| Crystal | Theory | Remark | Energy of formation from the elements [eV atom⁻¹] |
|---|---|---|---|
| glassy ZnO-MgO-SnO2 (22 mol% MgO and 17 mol% SnO2, balance ZnO) | ML-r2SCAN+rVV10 | a learned potential made the glass | -1.9 |
| amorphous Si65Zn29Zr6 oxide | ML-r2SCAN+rVV10 | a learned potential made the glass | -2.7 |
| amorphous Ge65Zr35 oxide | ML-r2SCAN+rVV10 | a learned potential made the glass | -2.4 |
| glassy Ge47Te27Se26 | ML-r2SCAN+rVV10 | a learned potential made the glass | 0.0 |
| melt-quenched amorphous Mn73Hf18W9 | ML-DFT-r2SCAN | a learned potential made the glass | 0.2 |
| glassy MgO-HfO2-ZrO2 (30 mol% HfO2 and 28 mol% ZrO2, balance MgO) | ML-r2SCAN+rVV10 | a learned potential made the glass | -3.4 |
| glassy Hf0.94Ga0.06OxNy (N/(N+O) = 0.45) | ML-r2SCAN+rVV10 | a learned potential made the glass | -2.7 |
| amorphous Sn73Ga16Al5W6 oxide | ML-r2SCAN+rVV10 | a learned potential made the glass | -1.9 |
| glassy HfO2-Al2O3-SiO2-Ta2O5 (16.1 mol% SiO2, 9.2 mol% Al2O3 and 5.7 mol% Ta2O5, balance HfO2) | ML-r2SCAN+rVV10 | a learned potential made the glass | -3.5 |
| amorphous Fe40Ge21Se39 | ML-r2SCAN+rVV10 | a learned potential made the glass | -0.1 |
| amorphous Si64Bi36 oxynitride with 30% N | ML-r2SCAN+rVV10 | a learned potential made the glass | -1.9 |
| melt-quenched amorphous Fe52P20Co17B11 | ML-DFT-r2SCAN | a learned potential made the glass | -0.1 |
| amorphous Sn78Nb22 oxide | ML-r2SCAN+rVV10 | a learned potential made the glass | -2.0 |
| amorphous Zn40Sn32Al25Ga3 oxide | ML-r2SCAN+rVV10 | a learned potential made the glass | -2.1 |
| amorphous Ge54Se46 | ML-r2SCAN+rVV10 | a learned potential made the glass | -0.1 |
| amorphous La66Bi34 oxynitride with 44% N | ML-r2SCAN+rVV10 | a learned potential made the glass | -2.1 |